Machine-learning estimates, not calculations

gallium(III) nitride, Cl replacing N neighboring Fe replacing Ga; ML-predicted HSE (remark: shallow levels aren't counted); E(+/2+) - E$_{VBM}$: 1.22 eV
monoclinic ZrO2 in P21/c, Ga on Zr's site next to W on Zr's site; ML-HSE (remark: shallow levels aren't counted); E(2-/-) - E$_{VBM}$: 4.96 eV
aluminum nitride, O replacing N neighboring Y replacing Al; surrogate HSE (remark: shallow levels aren't counted); acceptor ionization energy (-/0): 4.95 eV
HZO in Pc, No. 7, Ga replacing Zr neighboring Re replacing Hf, an ordered alloy; surrogate HSE (remark: shallow levels aren't counted); E(3-/2-) - E$_{VBM}$: 4.95 eV
Si2N2O in Cmc21, Ga on Si's site next to interstitial H; ML-estimated HSE (remark: shallow levels aren't counted); E(2-/0) - E$_{VBM}$: 4.77 eV
monoclinic hafnium dioxide, S replacing O neighboring the Fe interstitial; ML-HSE (remark: shallow levels aren't counted); E(7+/8+) - E$_{VBM}$: 0.27 eV
anatase titania, Al replacing Ti neighboring Sr replacing Ti; ML-predicted HSE (remark: shallow levels aren't counted); E(3-/-) - E$_{VBM}$: 1.71 eV
cubic diamond (carbon), Be on a lattice site neighboring the Na interstitial; surrogate HSE (remark: shallow levels aren't counted); acceptor ionization energy (-/0): 1.44 eV
4H-SiC in P63mc, O on Si's site next to interstitial Fe; surrogate HSE (remark: shallow levels aren't counted); E(+/2+) - E$_{VBM}$: 0.75 eV
2H-molybdenum(IV) sulfide in P6$_{3}$/mmc, No. 194, N replacing S neighboring a S vacancy defect; ML-predicted HSE (remark: shallow levels aren't counted); E(0/+) - E$_{VBM}$: 0.25 eV
α-quartz silicon dioxide in P3$_{2}$21, No. 154, P replacing Si neighboring Te replacing O; surrogate HSE (remark: shallow levels aren't counted); E(2+/3+) - E$_{VBM}$: 0.16 eV
magnesia, Cu interstitial neighboring the O self-interstitial; ML-HSE (remark: shallow levels aren't counted); E(+/2+) - E$_{VBM}$: 2.32 eV